# Neural-network predictions

Calculations on CoYTe<sub>2</sub> [R3m] with ML-r2SCAN+rVV10 yield an estimated E<sub>gap</sub> of 0.00 eV.
Calculations on NaTlOsCl<sub>6</sub> [C2] with ML-r2SCAN+rVV10 yield a CBM effective mass of 13.3 mₑ.
Calculations on Fm-3m Ag(100) on Immm LiC(112) with ML-r2SCAN+rVV10 with HSE06 band edges (remark: this method failed a lab check) yield a Schottky barrier Φ<sub>n</sub> of 0.96 eV.
Calculations on chalcopyrite AgAlTe<sub>2</sub> (temperature: 300) with ML-DFT (r2SCAN) yield a Tr(κ<sub>L</sub>)/3 of the isotopically pure material at 300 K (BTE, r2SCAN functional) of 1.64 W m⁻¹ K⁻¹.
With ML-hybrid DFT (HSE06), we obtain for F incorporated on the O sublattice in Sr<sub>6</sub>Pd<sub>5</sub>O<sub>15</sub> [C2] (remark: further charges may be stable) an ε(+/0) − E<sub>v</sub> of 1.24 eV.
Calculations on a-SbSe (atomic ratio Sb:Se = 18:82) with ML-r2SCAN+D3 (remark: a learned potential made the glass) yield a formation energy per atom of 0.00 eV atom⁻¹.
Calculations on c-BN(001) with a Ti<sub>2</sub>Ga overlayer with ML-r2SCAN with HSE06 band edges (remark: this method failed a lab check) yield a Schottky barrier Φ<sub>n</sub> of 2.94 eV.
With ML-DFT (r2SCAN), we obtain for Ge-doped Pd at 550 K a free energy of solute segregation to grain boundaries of -0.61 eV.
With ML-r2SCAN+rVV10, we obtain for a-Hf<sub>19.8</sub>La<sub>12.6</sub>Al<sub>3.6</sub>O<sub>64</sub> (remark: a learned potential made the glass) a formation energy per atom of -3.72 eV atom⁻¹.
With ML-DFT (r2SCAN), we obtain for Ca<sub>3</sub>Hf<sub>6</sub>Mg<sub>2</sub>Mn<sub>3</sub>Se<sub>20</sub> [P-3] a CBM effective mass of 1.12 mₑ.
Calculations on Ga<sub>4</sub>GeSb<sub>2</sub>Se [I-42m] with ML-hybrid DFT (HSE06) yield an estimated E<sub>gap</sub> of 0.72 eV.
Calculations on As in Cu at 400 K with ML-DFT (r2SCAN) yield a free energy of solute segregation to grain boundaries of -0.64 eV.
Calculations on Hf<sub>2</sub>Al<sub>3</sub>TlF<sub>18</sub> [P4<sub>2</sub>] with ML-r2SCAN+rVV10 yield a CBM effective mass of 5.6 mₑ.
With ML-HSE06 with spin–orbit coupling, we obtain for the Ga<sub>0.5625</sub>In<sub>0.4375</sub>As/ZnSe<sub>0.875</sub>S<sub>0.125</sub> heterojunction, strained to GaAs (001) (remark: this method failed a lab check) a VBO (In<sub>0.4375</sub>Ga<sub>0.5625</sub>As relative to ZnS<sub>0.125</sub>Se<sub>0.875</sub>) of 1.10 eV.
Calculations on MgRh on AlGaN2(10-10) with ML-r2SCAN with HSE06 band edges (remark: this method failed a lab check) yield a Schottky barrier Φ<sub>n</sub> of 2.26 eV.
Calculations on Ca<sub>3</sub>YFeCo<sub>3</sub>Ge<sub>4</sub> [Pmm2] with ML-DFT (r2SCAN) yield an estimated E<sub>gap</sub> of 0.00 eV.
With ML-r2SCAN+rVV10 with HSE06 band edges, we obtain for the Ga<sub>3</sub>PO<sub>7</sub>(11-20) [R3m]/MoSe<sub>2</sub>(0001) [P6<sub>3</sub>/mmc] interface a VBO (Ga<sub>3</sub>PO<sub>7</sub> relative to MoSe<sub>2</sub>) of -2.74 eV.
With ML-r2SCAN+rVV10, we obtain for a bilayer of SnP<sub>4</sub>O<sub>12</sub> (remark: this method failed a lab check) an energy per unit area required to separate the layers of 0.283 J/m2.
Calculations on a neutral missing O atom in SrLa<sub>3</sub>Cr<sub>2</sub>Te<sub>2</sub>O<sub>12</sub> [Pmc2<sub>1</sub>] (O-rich growth conditions) with ML-DFT (r2SCAN) yield a ΔE<sub>f</sub> of 3.30 eV.
With ML-DFT (r2SCAN), we obtain for Ca in Cu at 700 K a free energy of solute segregation to grain boundaries of -1.35 eV.
Calculations on Mn<sub>2</sub>Pd<sub>7</sub>Au<sub>3</sub>(001) surface [Fmmm] with ML-DFT (r2SCAN) yield a specific surface energy of 1.42 J/m2.
With an ML model of the study of adsorption in HSE06 (starting from r2SCAN's structures), we obtain for Zr<sub>7</sub>ReP<sub>8</sub>(100) surface [Fm-3m] a CO adsorption energy (HSE06) of -1.74 eV.
With an ML model of a learned potential, we obtain for a-Si–Al–Sc–O–N (23.7 at.% Si, 13.4 at.% Al, 2.4 at.% Sc, 39.3 at.% O and 21.2 at.% N) a mass density of 2.79 g/cc.
Calculations on Lu<sub>9</sub>Pu<sub>2</sub>NpN<sub>12</sub> [Amm2] with ML-hybrid DFT (HSE06) yield an estimated E<sub>gap</sub> of 0.05 eV.